Surrogate-model predictions for real and hypothetical materials (not first-principles results)

- interface between Pt(001) and δ-MoN-type MoN(10−11): ML-r²SCAN+rVV10 (remark: this method failed a lab check) work of interfacial separation per unit area 4.01 J/m^2
- interface between Rh(001) and anti-anatase-type Mo2N(101): ML-r²SCAN+rVV10 (remark: this method failed a lab check) work of interfacial separation per unit area 4.39 J/m^2
- Li(110) on TaN(001) (rock salt structure): ML-r²SCAN+rVV10 (remark: this method failed a lab check) work of interfacial separation per unit area 1.83 J/m^2
- interface between Au(001) and Ti-terminated Mn5Si3-type Ti5Si3(0001): ML-r²SCAN+rVV10 (remark: this method failed a lab check) work of interfacial separation per unit area 3.50 J/m^2
- interface between Cu(001) and rock salt-type SrO(110): ML-r²SCAN+rVV10 (remark: this method failed a lab check) work of interfacial separation per unit area 1.37 J/m^2
- Na(110) on ReB2(10−10) (rhenium diboride structure): ML-r²SCAN+rVV10 (remark: this method failed a lab check) work of interfacial separation per unit area 1.74 J/m^2
- Rh(111) on LaInO3(100) (orthorhombic perovskite structure): ML-r²SCAN+rVV10 (remark: this method failed a lab check) work of interfacial separation per unit area 1.85 J/m^2
- Os(0001) on AlF3(11−20) (rhombohedral trifluoride structure): ML-r²SCAN+rVV10 (remark: this method failed a lab check) work of interfacial separation per unit area 0.35 J/m^2